Estimates, from a fitted model

For each compound: ML-estimated C44 [GPa]; ML-estimated compression modulus [GPa]
Ta0.6Mn2.4, 106, 163
AlRh2, 100, 210
Ba2ClO, 17.8, 43.4
I6K2O, 6.3, 13.1
C2Ca2O12Se3, 23.6, 42.1
C0.85Ru0.15, 95, 210
SrLiDyClF5, 35.6, 65
Se0.05Mo4.95SiB2, 173, 277
platinum monocarbide, 75, 234
KRb2SiF7 (P4/mbm), 13.4, 30.5
Ba0.05Sr3.95PtTi3O12, 78, 156
Fe0.5Mn0.5, 140, 136
Al3Ho3Lu, 42.9, 68
Mg0.1Li0.9, 10.5, 13.7
rubidium silver bismuth chloride, 7.9, 26.8
MnCu2B, 98, 143
Cd2Ge, 26.4, 59
Nd3Pd3Pt17Rh3, 76, 202
indium orthoarsenate, 51, 88
CaYbPd2, 26.0, 74
FRb3Te, 11.1, 20.4
Rb3IO5, 12.1, 29.3
elemental fluorine, 1.66, 4.01
CsZr2Ge2, 22.9, 41.4